Estimated by a model fitted to DFT

We ran ML-predicted HSE06 on substitutional beryllium on the silicon sublattice paired with interstitial potassium in 4H-SiC and found that its binding energy with the Fermi level at mid-gap is 1.7 eV.

When an interstitial H atom as a nearest neighbour of the Fe-on-Al substitution in w-AlN is calculated with ML-predicted HSE06, the binding energy of the complex formed via Fe_Al(0) + H_i(+1) → Fe_Al–H_i(+1) is 0.27 eV.

We ran ML-HSE06 on Be on interstitial sites with charge 0 in C (Fd-3m) (diamond-cubic) and found that its migration barrier is 1.75 eV.

We ran ML-predicted HSE06 on an interstitial Cr atom next to one Li atom in place of a host Cu atom in cuprite Cu2O and found that its binding energy (Fermi level at the valence band's top) is 0.35 eV.

When P on the Ga sublattice as a nearest neighbour of the S_N substitutional defect in wurtzite GaN is calculated with ML-predicted HSE06 (remark: shallow levels aren't counted), the position of the +3/+1 level above the VBM is 1.91 eV.

We ran estimated HSE06 on Cu on Zn's site next to Mo on Zn's site in wurtzite ZnO and found that its defect-pair binding energy for Cu_Zn(0) + Mo_Zn(+1) + e⁻ → Cu_Zn–Mo_Zn(0) is 0.57 eV.

When one Hf atom in place of a host O atom and one Sr atom in place of a host Hf atom on neighbouring sites in Hf0.5Zr0.5O2 in hafnia's polar orthorhombic form, with Hf and Zr in alternate (001) planes is calculated with estimated HSE06, the stabilization energy of the pair in Hf_O(0) + Sr_Hf(-2) → Hf_O–Sr_Hf(-2) is 0.69 eV.

We ran ML-estimated HSE06 on a nearest-neighbor pair of interstitial Li and a Se_O substitution in monoclinic HfO2 (remark: shallow levels aren't counted) and found that its location of ε(+1/-1) above the valence band edge is 5.25 eV.

We ran surrogate HSE06 on Cl on the O sublattice directly beside the C-on-Sn substitution in rutile SnO2 (P42/mnm) (remark: shallow levels aren't counted) and found that its E(+3/+2) − E_VBM is 0.26 eV.

We ran ML-HSE06 on La substituting for Zn directly beside Mg at a site normally held by Zn in zinc-blende ZnS (F-43m) and found that its binding energy (positive if they attract) (between neutral defects) is 0.06 eV.

When Ga on the Ti sublattice with the C-on-O substitution as its nearest neighbour in rutile (TiO2) is calculated with ML-predicted HSE06, the E_B (neutral) is 2.75 eV.

We ran estimated HSE06 on an extra, interstitial Co atom paired with an O_i interstitial in MgO (Fm-3m) and found that its binding energy with the Fermi level at the valence band's top is -0.51 eV.

When lithium in place of one gallium atom beside carbon at a gallium site in zinc-blende GaSb is calculated with surrogate HSE06, the binding energy (attraction positive) for C_Ga(+1) + Li_Ga(-2) → C_Ga–Li_Ga(-1) is 0.65 eV.

We ran ML-estimated HSE06 on the N_F-C_i complex in fluorite CaF2 (remark: shallow levels aren't counted) and found that its -1/-2 charge-state transition energy above the VBM is 6.6 eV.

When the N_O-Cu_i pair in zircon (ZrSiO4) is calculated with ML-estimated HSE06 (remark: shallow levels aren't counted), the transition level above valence band (+6/+4) is 0.42 eV.

When the Ru_Si-V_Si pair in silicon is calculated with estimated HSE06, the binding energy for Ru_Si(+1) + v_Si(-1) → Ru_Si–v_Si(0) is 2.81 eV.

When La on Al's site next to a vacancy of Al in zinc-blende AlAs is calculated with ML-estimated HSE06 (remark: shallow levels aren't counted), the ε(0/-1) referenced to the valence band edge is 0.67 eV.

We ran ML-r2SCAN on vacancy-mediated I diffusion in SiO2 (P3221) (α-quartz, on O's site, paired with a vacancy of O, charge +3) and found that its migration enthalpy is 3.79 eV.

When Co interstitial with charge +1 in ZrO2 (P21/c) (monoclinic) is calculated with ML-estimated HSE06, the migration barrier is 2.81 eV.

We ran ML-estimated HSE06 on Se on As's site next to interstitial N in cubic GaAs and found that its binding energy evaluated at the conduction band's bottom is 0.69 eV.

We ran estimated HSE06 on substitutional Na on the Al site with N on the O sublattice as its nearest neighbour in α-Al2O3 (R-3c) and found that its binding energy (positive if they attract) (N_O(+2) + Na_Al(0) → N_O–Na_Al(+2)) is 3.77 eV.

When Sn(Ge) diffusing via V(Ge) in the +1 charge state in Ge (Fd-3m) (diamond-cubic) is calculated with ML-predicted r2SCAN, the diffusion barrier is 1.15 eV.

When Cu(i) with charge 0 in Y2O3 (Ia-3) (bixbyite) is calculated with ML-r2SCAN, the kinetic barrier to long-range diffusion is 0.8 eV.

We ran ML-HSE06 on vacancy-mediated La diffusion in CdTe (F-43m) (zinc-blende, on Cd's site, paired with a vacancy of Cd, charge -1) and found that its migration barrier is 1.46 eV.